Estimates, from a fitted model

For each compound: ML-estimated enthalpy of formation ΔH_f [eV/atom]; ML-estimated melting point [kelvin]; ML-estimated coefficient of linear thermal expansion [10⁻⁶/K]; ML-estimated shear modulus [GPa]
SrSb2O4: -2.0, 1114, 14.0, 18.3
Rb4P4Pb9O22: -1.9, 1166, 20.2, 19.2
BMoSn: -0.23, 1741, 8.2, 100
Sn3Pd5: -0.63, 1332, 15.2, 37.2
BiS0.5Se0.5I: -0.38, 800, 21.7, 11.8
GdAl6As4P3: -0.77, 1649, 5.1, 37.9
Ta2Co3O8: -2.2, 1867, 8.9, 63
WSiO4: -2.5, 1660, 5.2, 94
Ce2Al: -0.31, 1031, 11.6, 19.9
Dy5P3: -1.4, 2223, 11.0, 41.6
PrCa: -0.07, 1113, 17.9, 12.7
TiNi2Ge: -0.57, 1661, 13.6, 47.6
Au2Br9Bi: -0.36, 435, 29.3, 5.2
HfSiS4: -1.3, 1547, 8.9, 26.7
Ga2C3: 0.24, 1330, 10.9, 62
Y2In3: -0.62, 1454, 16.5, 26.2
VH: -0.20, 1498, 10.8, 81
CaSi10: -0.11, 1222, 8.3, 56
YTe4: -0.8, 1234, 15.4, 20.2
Mg2O: -1.9, 1699, 18.2, 49.2
AgCo3: 0.16, 1398, 15.0, 55
SrErH5O5: -2.1, 952, 15.8, 26.6
PdSO3: -1.0, 717, 17.6, 12.3
AuRh: 0.12, 1589, 11.0, 58